Estimates from a network trained on simulations for real and hypothetical materials

ZrScB2 (space group Amm2) by ML-r²SCAN -> lowest plasmon frequency 18.0 eV